Properties predicted by machine learning for materials that may not exist (not calculations).

We ran an ML model of the study of adsorption in HSE06+D4 (starting from r2SCAN's structures) on a (110)-oriented surface of Sr₃La₂₅Fe₂P₃₀ (space group #12) and found that its HSE06-D4 E_ad of H is -0.81 eV.
We ran an ML model of a dielectric-dependent hybrid with spin–orbit coupling on the LaScO₃/BaₓPb₁₋ₓHfO₃ (x = 0.5) heterojunction on a (001) SrTiO₃ substrate (remark: this method failed a lab check) and found that its barrier height for holes going from the first layer to the second layer is -0.46 eV.
We ran ML-PBEsol on Hf₆Sn₂C (space group #225) and found that its predicted E_gap is 0.00 eV.
We ran ML-r2SCAN with HSE06 band edges on ZrSi deposited on AlN (000-1) (remark: this method failed a lab check) and found that its barrier height Φ_Bn is 2.18 eV.
When amorphous Nb0.7Zr0.3O2.35 on Ge is calculated with ML-r2SCAN with hybrid band edges (remark: a learned potential made the glass; this method failed a lab check), the barrier height for electrons going from the semiconductor to the insulator is 1.26 eV.
When amorphous Al84Hf16 oxynitride with 46% N is calculated with ML-r2SCAN+rVV10 (remark: a learned potential made the glass), the E-modulus is 186 GPa.
When a-ZrO₂ with an Au₃Ca overlayer is calculated with ML-r²SCAN (remark: a learned potential made the glass), the work of separation W_sep without relaxation is 1.75 J/m2.
When a neutral Rh-site vacancy in YRh₃ (space group #194) (Rh-rich) is calculated with ML-r²SCAN, the formation energy E_f is 1.20 eV.
When MgF₂ (110) (P4₂/mnm) on Bi₁₂GeO₂₀ (100) (I23) is calculated with ML-r2SCAN+rVV10 (remark: this method failed a lab check), the ideal work of separation (W_sep) is 0.65 J/m2.
When Ta₂O₅-TiO₂-ZrO₂-La₂O₃ glass (molar ratio 24:37.7:32.5:5.8) is calculated with ML-r2SCAN with HSE06's shift (remark: a learned potential made the glass; this method failed a lab check), the predicted optical gap E_opt from Tauc extrapolation is 4.40 eV.
We ran ML-PBEsol on ScInB₄ (space group #71) and found that its modulus of rigidity (G) is 112 GPa.
We ran ML-r2SCAN+rVV10 with HSE06 band edges on monolayer PdSe2 on In(001) (remark: this method failed a lab check) and found that its barrier height Φ_Bn is 0.65 eV.